# Output of a DFT surrogate for real and hypothetical materials

ML-r2SCAN+rVV10 run on K2InGaBr2Cl2 [I4/m] finished: estimated E_gap = 2.6 eV
ML-r²SCAN run on CuNi5 [No. 65] finished: estimated E_gap = 0.0 eV
ML-r2SCAN+rVV10 run on MnB2TeO5 [No. 216] finished: estimated E_gap = 1.9 eV
ML-r2SCAN+U run on CoZn3O4 [No. 26] finished: estimated E_gap = 1.0 eV
ML-r²SCAN run on RhYSr2O6 [No. 225] finished: estimated E_gap = 0.0 eV
ML-r²SCAN run on Ca3As2S6 [No. 176] finished: estimated E_gap = 2.2 eV
ML-r²SCAN run on DyCdGa [P2] (remark: 4f levels left out) finished: estimated E_gap = 0.0 eV
ML-r²SCAN run on Re2W5C7 [No. 187] finished: estimated E_gap = 0.0 eV
ML-r2SCAN+U run on NbCr2BaO6 [No. 63] finished: estimated E_gap = 0.6 eV
ML-r²SCAN run on Ba2Pd3Al9 [C2/c] finished: estimated E_gap = 0.0 eV
ML-r²SCAN run on RhBa3Se5 [No. 4] finished: estimated E_gap = 0.0 eV
ML-r2SCAN+rVV10 run on Bi12H16Cl4CuN2 [No. 15] finished: estimated E_gap = 0.0 eV